Crystal, Symmetry, Method, K0 [GPa]
trigonal Mg3Ni, No. 165, ML-r2SCAN, 57